Within ML-r2SCAN+rVV10 and r2SCAN, BaCaZnP₂ (Cmc2₁) is found to have a size of hydrostatic d of 7.43 pC/N. NiAl₂TiO₆ (R3) was studied in ML-r2SCAN+U and HSE06, where its size of hydrostatic d equals 2.08 pC/N. Within ML-r2SCAN and HSE06, NaBiCu₂F₈ (I422) is found to have a size of hydrostatic d of 0.00 pC/N. C₁₇H₁₈N₂O (P2₁) was studied in ML-DFT-r2SCAN, where its size of hydrostatic d equals 1.42 pC/N. Within ML-r2SCAN and HSE06, Gd₃ZnAlS₇ (P6₃) is found to have a size of hydrostatic d of 8.65 pC/N. Within ML-r2SCAN and HSE06, CoRuSbO6 (Pm) is found to have a size of hydrostatic d of 0.84 pC/N. GaTa3(PO4)6 (R3) was studied in ML-r2SCAN+U and HSE06, where its size of hydrostatic d equals 0.48 pC/N. Sr₃NbO₆ (P1) was studied in ML-r2SCAN and HSE06, where its size of hydrostatic d equals 3.74 pC/N. Within ML-r2SCAN+rVV10 and HSE06, Ra₅Fe₄S₁₁ (Pmn2₁) is found to have a size of hydrostatic d of 0.72 pC/N. Within ML-r2SCAN+rVV10 and r2SCAN, BeGaAsTe (P222₁) is found to have a size of hydrostatic d of 0.10 pC/N. BaRhSO₆ (P312) was studied in ML-r2SCAN and HSE06, where its size of hydrostatic d equals 0.01 pC/N. Be2In2S5 (R3m) was studied in ML-r2SCAN+rVV10 and r2SCAN, where its size of hydrostatic d equals 7.58 pC/N. RaAu₂SiSe₃S (P1) was studied in ML-r2SCAN+rVV10 and r2SCAN, where its size of hydrostatic d equals 2.05 pC/N. Within ML-DFT-r2SCAN, ScBi(AsO₄)₂ (I4̄m2) is found to have a size of hydrostatic d of 0.11 pC/N. Mg₆Be₇Te₃S₁₀ (Pmn2₁) was studied in ML-DFT-r2SCAN, where its size of hydrostatic d equals 0.42 pC/N. BaAl₂SiS₆ (P1) was studied in ML-DFT-r2SCAN, where its size of hydrostatic d equals 6.14 pC/N.